The numbers that follow are not calculations or measurements: all are machine-learned estimates of what the specified method would give. Some random noise has been added.

Evaluating the pair dissociation energy (energy needed to split the neutral pair into isolated neutral defects) for the nearest-neighbour configuration of the F_i defect and the Pt_Ge substitutional defect in SiGe, ordered as zinc blende (the real alloy is random) with ML-HSE06 gives 0.6 eV.
In this work, the binding energy (energy released when two neutral defects form a neutral pair) for Cl occupying one S site adjacent to substitutional Br on the S site in zinc-blende ZnS at the ML-HSE06 level is 0.6 eV.
The table lists the ML-r2SCAN dopant segregation energy for a single Ga atom replacing Ge at the boundary between Ge(110) and a film of Be (remark: an idealized interface) as -0.76 eV.
If you need the defect-pair binding energy (all species neutral, positive for attraction) for a single W atom replacing Ca immediately neighbouring Y at a site normally held by Ca in CaF2 (Fm-3m), ML-HSE06 gives 0.3 eV.
The ML-r2SCAN number for the dopant segregation energy of vanadium at an interstitial site at the interface between W and Si(001) (remark: an idealized interface) is -2.1 eV.
Checked the ML-HSE06 binding energy for the 1NN complex of Na at a site normally held by Ge with the W interstitial in SiGe (remark: all defects neutral) and got about 2.3 eV.
